Surrogate-model predictions

monoclinic HfO2 [P21/c], Ba on Hf's site next to La on Hf's site | estimated HSE06 hybrid DFT | E_b (energy cost of separating the pair) for Ba(Hf)^{•} + La(Hf)^{×} ⇌ (Ba(Hf)-La(Hf))^{•}: 0.46 eV
alpha-Al2O3 [R-3c], Ga on Al's site next to Li on Al's site | ML-estimated HSE06 hybrid DFT | E_b (energy cost of separating the pair) for Fermi level in the middle of the gap: 0.05 eV
wurtzite GaN, substitutional phosphorus impurity at the nitrogen site adjacent to a substitutional yttrium impurity at the gallium site | estimated HSE06 hybrid DFT | E_b (energy cost of separating the pair) for P(N)^{•} + Y(Ga)^{×} + 3 h⁺ ⇌ (P(N)-Y(Ga))^{••••}: 0.2 eV
diamond cubic Si [Fd-3m], oxygen at an interstitial site adjacent to vanadium at an interstitial site | ML-estimated HSE06 hybrid DFT | E_b (energy cost of separating the pair) for O(i)^{×} + vanadium(i)^{×} ⇌ (O(i)-vanadium(i))^{×}: 0.66 eV